Crystal; Space group; Case; Functional; Remark; Result
Ca3SnO; Pm-3m; interstitial copper; ML-r²SCAN with HSE06 band edges; further charges may be stable; (0/+1) charge transition level above the VBM 0.27 eV
KNa3MoO5; C2/m; -; ML-HSE06; -; high-frequency dielectric constant 2.73
WRu electrode on amorphous ZrO2; -; -; ML-r²SCAN; "a learned potential made the glass; this method failed a lab check"; EWF 4.21 eV
Ba2ZrS4; P3_221; -; ML-r²SCAN; -; shear modulus G 21.9 GPa
KNa2PO4; Pna2_1; vacant sodium site; ML-HSE06; further charges may be stable; acceptor ionization energy (−1/0) 0.81 eV
amorphous Al57La25Sn18 oxide; -; -; ML-r²SCAN+rVV10; a learned potential made the glass; material density 4.81 g/cc
BiScO3/SrTiO3 heterostructure on a (001) KSbO3 substrate; -; -; an ML model of a dielectric-dependent hybrid + SOC; this method failed a lab check; conduction band step from BiScO3 to SrTiO3 -0.72 eV
LuZrTaO6; P2_12_12_1; -; ML-HSE06; -; ε_s 24.0